ML estimates for real and hypothetical materials (not calculations)

We ran ML-r2SCAN+rVV10 on the PdTe2/monolayer GaTe junction and found that its unrelaxed work of adhesion is 0.3 J/m^2.

We ran ML-r2SCAN on In2TeSe4 in I4/m and found that its mh* is 1.2 m₀.

When NaTaN2 in Pmmn is calculated with ML-r2SCAN, the r2SCAN-calculated ε_inf is 7.3.

We ran an ML model of a dielectric-dependent hybrid + SOC on the β-AlGaO3/β-Al0.5In0.25Ga1.25O3 interface, pseudomorphic on β-Al0.75In0.25GaO3(010) (remark: this method failed a lab check) and found that its valence band lineup (β-AlGaO3 measured from β-Al0.5In0.25Ga1.25O3) is -0.1 eV.

We ran ML-r2SCAN on Pr5Tl3Co2Os2 in Imm2 (remark: without LO-TO splitting) and found that its highest-frequency Γ mode without LO–TO splitting is 229 cm-1.

When P63/mmc Mg(10-11) on P213 ZrOS(110) is calculated with ML-r2SCAN+rVV10 with HSE06 band edges (remark: this method failed a lab check), the Schottky barrier height for electrons is 0.6 eV.

We ran ML-r2SCAN+rVV10 on the Pt (100)/monolayer SnSe junction and found that its unrelaxed work of adhesion is 2.7 J/m^2.

We ran ML-r2SCAN on W and Zn on each other's sites in wurtzite-derived WZn3N4 (charge: 0) and found that its E_f (close antisite pair) is 5.2 eV.

When GaIr4Pr in Pmma, #51 is calculated with ML-r2SCAN, the intrinsic resistivity at 300 K is 69 uOhm cm.

When double-layer CrCu2S4 is calculated with ML-r2SCAN+rVV10 (remark: this method failed a lab check), the work of separation is 0.32 J/m^2.

When Sc2OsW2 in Pnma is calculated with ML-r2SCAN+rVV10, the ΔHf is -0.2 eV per atom.

We ran an ML model of the study of adsorption in HSE06+D4 (starting from r2SCAN's structures) on a RuSi3(0 0 1) slab in I4/mcm, #140 and found that its energy change on fluorine adsorption using the HSE06 hybrid functional with Grimme's D4 dispersion is -1.3 eV.